A fitted model's guesses for materials that may not exist.

Within ML-r²SCAN, MgTa4Pt5 in P4/mmm is found to have a shear modulus of 115 GPa. Within ML-r²SCAN, the TcSi3–a-SiO2 interface (remark: a learned potential made the glass) is found to have a unrelaxed work of separation of 0.5 J/m². the Ga(010)/ML antimonene contact was studied in ML-r²SCAN+rVV10 with HSE06 band edges (remark: this method failed a lab check), where its electron barrier equals 0.8 eV. Within ML-r²SCAN+rVV10, HfMoO5 in C2/c is found to have a bulk modulus of 50 GPa. Within ML-r²SCAN with HSE06 band edges, an As-for-Si substitution (As_{Si}) in KLiSi2 in I41/acd (remark: further charges may be stable) is found to have a transition level above valence band (+1/0) of 1.1 eV. Within ML-r²SCAN, Si9Sn3Ge4O8 in Cc is found to have a static permittivity of 11. Within ML-r²SCAN, Y2RuO5(O2) in P-1 (at T = 300 K) is found to have an isotopically pure lattice thermal conductivity of 3.0 W/(m K). The (10-1) face of NiNb in P21/c was studied in ML-r²SCAN, where its work function equals 4.1 eV.